Neural-network predictions for real and hypothetical materials.

Calculations on Nb1 O1(11-20) (P-62m) with ML-r2SCAN yield a γ_surf of 1.61 J/m^2.
With ML-r2SCAN, we obtain for Cu15Ag4Si (P4/mmm) an E_form of 0.05 eV atom⁻¹.
With ML-r²SCAN with HSE06 band edges, we obtain for Sn vacancy in Bi2Sn2S7 (C2/m) (remark: further charges may be stable) an acceptor level (1-/0) above Ev of 1.08 eV.
Calculations on S1 Se7 V24 (I213) with ML-r2SCAN yield an average linear thermal expansion coefficient at 300 K of 9.2 ppm/K.
Calculations on Br6 Li2 Re1 (R-3) with ML-r²SCAN+rVV10 yield a mh* of 2.62 m₀.
With ML-r²SCAN+U, we obtain for Fe2 Mn3 O8 Pb3 (C2/c) a modulus of elasticity in shear of 30.3 GPa.
With ML-r2SCAN, we obtain for Ba2 F1 O3 Sc1(011) (Immm) (from the bulk band edges) a VBM depth below vacuum of 3.80 eV.
With an ML model of a learned potential, we obtain for Ga57Si17Te13S13 glass (at.%) a dens. of 4.46 g/cc.
With ML-r2SCAN, we obtain for B3 O1 Zn1(211) (Pm-3m) a vacuum work function of 4.67 eV.
With ML-HSE06+SOC, we obtain for Si0.46875Ge0.53125/Si0.84375Ge0.15625 on Si0.1875Ge0.8125(001) (remark: this method failed a lab check) a band offset VBM(Si0.46875Ge0.53125) − VBM(Si0.84375Ge0.15625) of 0.18 eV.
With ML-HSE06+SOC, we obtain for the Hg0.3125Mg0.6875Se/InAs0.125P0.875 interface, (110) orientation, at the in-plane lattice constant of InP (remark: this method failed a lab check) a band offset VBM(Hg0.3125Mg0.6875Se) − VBM(InAs0.125P0.875) of -0.65 eV.
Calculations on largely disordered VMo on amorphous Al2O3 with ML-r2SCAN (remark: a learned potential made the glass) yield an unrelaxed Wad of 2.88 J/m^2.
Calculations on Cu4 Fe4 Mg1 Mn3 Na4 O16 (P3) with ML-r²SCAN+U yield a modulus of elasticity in shear of 48.0 GPa.
Calculations on P42/mnm RuO2(100) on P-3m1 ZrS2(0001) with ML-r²SCAN+rVV10 with HSE06 band edges (remark: this method failed a lab check) yield an n-type barrier height of 0.67 eV.
Calculations on 4H-SiC(000-1) with a WIr3 overlayer with ML-r²SCAN with HSE06 band edges (remark: this method failed a lab check) yield an n-type barrier height of 1.05 eV.
Calculations on F2 Nb4 O12 Sr3 (C2/c) with ML-r2SCAN yield a static dielectric constant ε0 of 48.2.
With ML-r²SCAN+rVV10 with HSE06 band edges, we obtain for a film of R-3 La4Ti3O12(0001) on P-4m2 HgCdTe2(001) [zincblende (100)] a band offset VBM(La4Ti3O12) − VBM(HgCdTe2) of -1.89 eV.
Calculations on the Cu(110)/1L-SnS contact with ML-r²SCAN+rVV10 with HSE06 band edges (remark: this method failed a lab check) yield an n-type barrier height of 0.72 eV.
Calculations on barium vacancy migration in Ba1 Se1 (Fm-3m) (ion charge: 2, path: the easiest) with ML-r²SCAN+rVV10 on a learned potential's paths yield a diffusion energy barrier of 1.78 eV.
Calculations on MoP on InAlAs2(001) with ML-r2SCAN yield a specific interfacial energy of 1.36 J/m^2.
With ML-r²SCAN+rVV10 with HSE06 band edges, we obtain for P-43m Cu3TaSe4(100) contacted by P-6m2 MoP(10-10) (remark: this method failed a lab check) an n-type barrier height of 1.60 eV.
Calculations on amorphous CaZrO3 on monolayer WS2 with ML-r²SCAN with hybrid band edges (remark: a learned potential made the glass; this method failed a lab check) yield a CBO (CaZrO3 relative to WS2) of 2.88 eV.
Calculations on the In0.6875Ga0.3125As/Hg0.1875Cd0.8125Se interface, (001) orientation, at the in-plane lattice constant of GaSb with ML-HSE06+SOC (remark: this method failed a lab check) yield a band offset CBM(Hg0.1875Cd0.8125Se) − CBM(In0.6875Ga0.3125As) of 0.11 eV.
Calculations on I-42d ZnGeAs2(110) contacted by P6/mmm SrPd5(0001) with ML-r²SCAN+rVV10 with HSE06 band edges (remark: this method failed a lab check) yield an n-type barrier height of 0.60 eV.
Calculations on CdS(10-10) with a Ni5Ga3 overlayer with ML-r2SCAN yield a specific interfacial energy of 0.98 J/m^2.
With ML-r²SCAN+rVV10, we obtain for Ce1 Li1 Na1 Te3 (P21/m) a mh* of 2.16 m₀.
Calculations on Sn1 Te1 V2 (I-42d) with ML-r2SCAN yield an average LTC at 300 K excluding isotope scattering, from r2SCAN Boltzmann transport calculations of 7.0 W/(m K).
Calculations on K2BaMo2O8 (R3m) with ML-r²SCAN+rVV10 yield a modulus of elasticity in shear of 19.6 GPa.
Calculations on Co1 Li5 (C2/m) with ML-r2SCAN yield a modulus of elasticity in shear of 10.2 GPa.
With ML-r²SCAN+rVV10 with HSE06 band edges, we obtain for P63mc BeO(10-10) contacted by I4/mcm Fe2B(101) (remark: this method failed a lab check) an n-type barrier height of 4.92 eV.
Calculations on Au1 Ga3 Y6 Zr6 (Cmcm) with ML-r2SCAN yield a modulus of elasticity in shear of 38.1 GPa.
Calculations on a-SiO2/a-HfO2 (Tb oxide layer, 3.6×10¹⁴ cations cm⁻²) with ML-r2SCAN (remark: a learned potential made the glass; this method failed a lab check; the HfO2 is largely crystalline) yield a ΔVt of -0.410 V.